# Learned estimates of DFT results for possibly hypothetical materials (not calculations)

Calculations on Ir3In on amorphous Al2O3 with ML-r2SCAN meta-GGA (remark: a learned potential made the glass; this method failed a lab check) yield an effective work function (EWF) of 4.4 eV.
Calculations on crystalline WZrN2/a-SiO2 with ML-r2SCAN meta-GGA (remark: a learned potential made the glass; this method failed a lab check) yield an effective work function (EWF) of 4.4 eV.
With ML-r2SCAN meta-GGA, we obtain for crystalline Ti3ZrC4/a-Al2O3 (remark: a learned potential made the glass; this method failed a lab check) an effective work function (EWF) of 4.6 eV.
Calculations on crystalline V3Zr/a-ZrO2 with ML-r2SCAN meta-GGA (remark: a learned potential made the glass; this method failed a lab check) yield an effective work function (EWF) of 3.6 eV.
With ML-r2SCAN meta-GGA, we obtain for Cu3Zr/a-HfO2 (remark: a learned potential made the glass; this method failed a lab check) an effective work function (EWF) of 3.7 eV.
Calculations on Ru3Ir/a-SiO2 with ML-r2SCAN meta-GGA (remark: a learned potential made the glass; this method failed a lab check) yield an effective work function (EWF) of 4.5 eV.
With ML-r2SCAN meta-GGA, we obtain for crystalline Nb3La on amorphous HfO2 with 4.5 O/nm² between them (remark: a learned potential made the glass; this method failed a lab check) an effective work function (EWF) of 3.4 eV.
With ML-r2SCAN meta-GGA, we obtain for crystalline Rh/a-Al2O3, interfacial oxygen 2 nm⁻² (remark: a learned potential made the glass; this method failed a lab check) an effective work function (EWF) of 5.5 eV.
Calculations on largely disordered TcAl/a-HfO2, interfacial oxygen 2 nm⁻² with ML-r2SCAN meta-GGA (remark: a learned potential made the glass; this method failed a lab check) yield an effective work function (EWF) of 4.2 eV.
Calculations on OsRu/a-HfSiO4 with ML-r2SCAN meta-GGA (remark: a learned potential made the glass; this method failed a lab check) yield an effective work function (EWF) of 4.7 eV.
Calculations on crystalline HfZrN2 on amorphous Al2O3 with 2 O/nm² between them with ML-r2SCAN meta-GGA (remark: a learned potential made the glass; this method failed a lab check) yield an effective work function (EWF) of 3.9 eV.
Calculations on HfBi on amorphous HfO2 with ML-r2SCAN meta-GGA (remark: a learned potential made the glass; this method failed a lab check) yield an effective work function (EWF) of 3.6 eV.
With ML-r2SCAN meta-GGA, we obtain for NiW/a-HfO2 (remark: a learned potential made the glass; this method failed a lab check) an effective work function (EWF) of 4.1 eV.
With ML-r2SCAN meta-GGA, we obtain for crystalline HfAlN2 on amorphous HfSiO4 (remark: a learned potential made the glass; this method failed a lab check) an effective work function (EWF) of 3.8 eV.
With ML-r2SCAN meta-GGA, we obtain for ScGa/a-HfO2 (remark: a learned potential made the glass; this method failed a lab check) an effective work function (EWF) of 3.4 eV.
Calculations on Mn3Lu/a-Al2O3 with ML-r2SCAN meta-GGA (remark: a learned potential made the glass; this method failed a lab check) yield an effective work function (EWF) of 3.5 eV.